A fitted model's guesses for possibly hypothetical materials (not first-principles results):

* amorphous As21Sb15Ge5Te47Se12: ML-r2SCAN+D3 (remark: a learned potential made the glass) energy of formation per atom 0.04 eV per atom
* amorphous Si5Sb5Se48S42: ML-r2SCAN+D3 (remark: a learned potential made the glass) energy of formation per atom -0.01 eV per atom
* amorphous 98.5SiO<sub>2</sub>-1.5Sc<sub>2</sub>O<sub>3</sub> (mol%): ML-r2SCAN (remark: a learned potential made the glass) energy of formation per atom -2.93 eV per atom
* amorphous 80.7SiO<sub>2</sub>-13.6Al<sub>2</sub>O<sub>3</sub>-5.7TiO<sub>2</sub> (mol%): ML-r2SCAN (remark: a learned potential made the glass) energy of formation per atom -2.95 eV per atom
* amorphous Sb56Ta23Al21 oxynitride with 29% N: ML-r2SCAN (remark: a learned potential made the glass) energy of formation per atom -1.80 eV per atom
* amorphous 89.2SiO<sub>2</sub>-8.2MgO-2.6Y<sub>2</sub>O<sub>3</sub> (mol%): ML-r2SCAN (remark: a learned potential made the glass) energy of formation per atom -2.95 eV per atom
* amorphous Si<sub>0.37</sub>La<sub>0.34</sub>Ti<sub>0.29</sub>O<sub>0.915</sub>N<sub>0.61</sub>: ML-r2SCAN (remark: a learned potential made the glass) energy of formation per atom -2.48 eV per atom
* amorphous Ge<sub>23</sub>Te<sub>62</sub>Se<sub>15</sub>: ML-r2SCAN+D3 (remark: a learned potential made the glass) energy of formation per atom 0.03 eV per atom
* amorphous Ge<sub>25</sub>Al<sub>6</sub>Te<sub>48</sub>Se<sub>21</sub>: ML-r2SCAN+D3 (remark: a learned potential made the glass) energy of formation per atom -0.08 eV per atom
* amorphous Ge<sub>45</sub>Ga<sub>12</sub>S<sub>43</sub>: ML-r2SCAN+D3 (remark: a learned potential made the glass) energy of formation per atom -0.22 eV per atom
* amorphous 93.9SiO<sub>2</sub>-2Ta<sub>2</sub>O<sub>5</sub>-4.1TiO<sub>2</sub> (mol%): ML-r2SCAN (remark: a learned potential made the glass) energy of formation per atom -2.93 eV per atom
* amorphous Si37Al32Ta31 oxide: ML-r2SCAN (remark: a learned potential made the glass) energy of formation per atom -2.97 eV per atom
* amorphous Ga<sub>19</sub>Ge<sub>10</sub>Se<sub>71</sub>: ML-r2SCAN+D3 (remark: a learned potential made the glass) energy of formation per atom -0.30 eV per atom
* amorphous Ir45Si33Mg22 oxide: ML-r2SCAN (remark: a learned potential made the glass) energy of formation per atom -2.41 eV per atom
* amorphous Ge36As22S42: ML-r2SCAN+D3 (remark: a learned potential made the glass) energy of formation per atom -0.11 eV per atom
* amorphous La41Si40Al19 oxide: ML-r2SCAN (remark: a learned potential made the glass) energy of formation per atom -3.34 eV per atom
* amorphous Ge<sub>20</sub>As<sub>16</sub>Ga<sub>13</sub>Se<sub>35</sub>S<sub>16</sub>: ML-r2SCAN+D3 (remark: a learned potential made the glass) energy of formation per atom -0.26 eV per atom
* amorphous Si<sub>0.69</sub>Ta<sub>0.2</sub>Sr<sub>0.11</sub>O<sub>1.037</sub>N<sub>0.635</sub>: ML-r2SCAN (remark: a learned potential made the glass) energy of formation per atom -2.17 eV per atom
* amorphous Al48Mg45Ti7 oxide: ML-r2SCAN (remark: a learned potential made the glass) energy of formation per atom -3.01 eV per atom
* amorphous As<sub>29</sub>Ga<sub>13</sub>S<sub>46</sub>Te<sub>12</sub>: ML-r2SCAN+D3 (remark: a learned potential made the glass) energy of formation per atom -0.21 eV per atom
* amorphous Si78Al15Ti7 oxynitride with 17% N: ML-r2SCAN (remark: a learned potential made the glass) energy of formation per atom -2.57 eV per atom
* amorphous Ta<sub>14</sub>S<sub>86</sub>: ML-r2SCAN+D3 (remark: a learned potential made the glass) energy of formation per atom -0.24 eV per atom
* amorphous Al<sub>0.57</sub>Ga<sub>0.43</sub>O<sub>1.018</sub>N<sub>0.321</sub>: ML-r2SCAN (remark: a learned potential made the glass) energy of formation per atom -2.29 eV per atom
* amorphous Y<sub>0.51</sub>Si<sub>0.4</sub>La<sub>0.09</sub>O<sub>1.154</sub>N<sub>0.364</sub>: ML-r2SCAN (remark: a learned potential made the glass) energy of formation per atom -2.98 eV per atom
* amorphous As<sub>16</sub>Ga<sub>8</sub>Te<sub>76</sub>: ML-r2SCAN+D3 (remark: a learned potential made the glass) energy of formation per atom 0.04 eV per atom
* amorphous 88.8GeO<sub>2</sub>-7Al<sub>2</sub>O<sub>3</sub>-4.3MgO (mol%): ML-r2SCAN (remark: a learned potential made the glass) energy of formation per atom -2.24 eV per atom
* amorphous Si62Y22Al16 oxide: ML-r2SCAN (remark: a learned potential made the glass) energy of formation per atom -3.14 eV per atom
* amorphous Si<sub>0.81</sub>Mg<sub>0.13</sub>Y<sub>0.06</sub>O<sub>0.939</sub>N<sub>0.601</sub>: ML-r2SCAN (remark: a learned potential made the glass) energy of formation per atom -2.16 eV per atom
* amorphous Se74Fe23Mg3 oxynitride with 6% N: ML-r2SCAN (remark: a learned potential made the glass) energy of formation per atom -1.62 eV per atom
* amorphous Si<sub>0.66</sub>Al<sub>0.22</sub>Y<sub>0.12</sub>O<sub>1.377</sub>N<sub>0.302</sub>: ML-r2SCAN (remark: a learned potential made the glass) energy of formation per atom -2.67 eV per atom
* amorphous 43.3MgO-39.8SiO<sub>2</sub>-17Al<sub>2</sub>O<sub>3</sub> (mol%): ML-r2SCAN (remark: a learned potential made the glass) energy of formation per atom -2.98 eV per atom
* amorphous La80Si20 oxide: ML-r2SCAN (remark: a learned potential made the glass) energy of formation per atom -3.47 eV per atom